These calculated values have been blurred a little, so none is exact

Q: What does approximate HSE06 hybrid DFT give for Sc on Hf's site next to a vacancy of O in HfO2 in Pca21?
A: The binding energy (positive if they attract) (Sc_Hf(-1) + v_O(+1) → Sc_Hf–v_O(0)) is 0.22 eV.

Q: What does approximate HSE06 hybrid DFT give for As on Si's site next to interstitial Si in diamond cubic Si in Fd-3m (remark: As_Si–Si_i(0) has rearranged away from the named sites)?
A: The transition level above valence band (+1/0) is -0.2 eV.

Task: estimate the approximate HSE06 hybrid DFT result for a manganese–scandium defect pair (Mn_Ga–Sc_Ga) in GaN (gallium nitride).
Answer: transition level below conduction band (+2/+1) 2.84 eV